These calculated values have been blurred a little, so none is exact.

Result for C on O's site next to Zr on Ga's site in β-Ga2O3 (C2/m), approximate hybrid DFT (HSE06) level, metastable transition level ε(0/−1) measured down from the CBM: about 0.78 eV.
The valence band offset E_v(β-Al1.25In0.25Ga0.5O3) − E_v(β-Al0.75In0.25GaO3) for the β-Al1.25In0.25Ga0.5O3/β-Al0.75In0.25GaO3 interface on β-AlIn0.25Ga0.75O3(010) (remark: this method failed a lab check: barrier for holes), according to approximate dielectric-dependent hybrid+SOC, is about -0.12 eV.
This section concerns fcc Pb (110) on cubic Y2O3 (110) (remark: this method failed a lab check: a barrier's change between two metals on one substrate), whose hole injection barrier in approximate r²SCAN+rVV10 with HSE06 band edges is about 3.89 eV.
Result for V_O-mediated C_O diffusion in α-quartz GeO2 (2- charge state), approximate DFT (r2SCAN) level, activation barrier for 3D migration (upper bound): about 3.3 eV.
The short answer is that the approximate DFT (r2SCAN) energy required to form a vacancy for Cr migration by the vacancy mechanism in Cu (Fm-3m, fcc, on Cu's site, paired with a vacancy of Cu) is 1.22 eV.
